Within ML-HSE06, the H_i defect in ordered W0.5Mo0.5SeS in P-6m2, hexagonal (remark: further charges may be stable) is found to have a (+/0) donor level above the valence band of 1.14 eV. Within ML-r²SCAN with HSE06 band edges, the V_In defect in InB2O4F in P3_2, trigonal (remark: further charges may be stable) is found to have a (+/0) donor level above the valence band of 1.22 eV. The Ga_i defect in ordered Ga1.5Al0.5Se3 in Pnnm, orthorhombic was studied in ML-DD-RSH-CAM (remark: further charges may be stable), where its (+/0) donor level above the valence band equals 2.45 eV. Within ML-r²SCAN with HSE06 band edges, the O_i defect in YP3O9 (yttrium polyphosphate) in P2_1/m, monoclinic (remark: further charges may be stable) is found to have a (+/0) donor level above the valence band of 1.59 eV. Zn on Sn's site in BaSn4O9 in Pmmn was studied in ML-DD-RSH-CAM (remark: further charges may be stable), where its (+/0) donor level above the valence band equals 1.74 eV. The Sn_Bi defect in Bi2Si3O9 in P6_3/m, hexagonal was studied in ML-r²SCAN with HSE06 band edges (remark: further charges may be stable), where its (+/0) donor level above the valence band equals 1.90 eV. Within ML-r²SCAN+rVV10 with HSE06 band edges, the Ba_i defect in BaFrPSe4 in P-43m, cubic (remark: further charges may be stable) is found to have a (+/0) donor level above the valence band of 1.86 eV. Within ML-HSE06, the O_C defect in CaC2 (calcium dicarbide) in I4/mmm, tetragonal (remark: further charges may be stable) is found to have a (+/0) donor level above the valence band of 1.99 eV. Within ML-r²SCAN with HSE06 band edges, Ce replacing Bi in bismuth vanadate (BiVO₄) in I4₁/a (remark: further charges may be stable) is found to have a (+/0) donor level above the valence band of 1.74 eV. The Ta_B defect in BTaO4 in C2/m, monoclinic was studied in ML-DD-RSH-CAM (remark: further charges may be stable), where its (+/0) donor level above the valence band equals 5.35 eV. Within ML-HSE06, the V_W defect in WO3 (tungstic oxide) in Pna2_1, orthorhombic (remark: further charges may be stable) is found to have a (+/0) donor level above the valence band of 1.23 eV. Interstitial S in Zn5SeS4 in I-4m2 was studied in ML-HSE06 (remark: further charges may be stable), where its (+/0) donor level above the valence band equals 0.48 eV. Within ML-r²SCAN with HSE06 band edges, Ga on O's site in Bi(TeO3)F in P21/m (remark: further charges may be stable) is found to have a (+/0) donor level above the valence band of 2.51 eV. The O_F defect in YF3 (yttrium(III) fluoride) in Pnma, orthorhombic was studied in ML-HSE06 (remark: further charges may be stable), where its (+/0) donor level above the valence band equals 2.10 eV. Within ML-r²SCAN+rVV10 with HSE06 band edges, the I_Te defect in LiRbTe in Pnma, orthorhombic (remark: further charges may be stable) is found to have a (+/0) donor level above the valence band of 3.02 eV. The Mg_i defect in Mn3MgO4 in P-43m, cubic was studied in ML-HSE06 (remark: further charges may be stable), where its (+/0) donor level above the valence band equals 2.54 eV.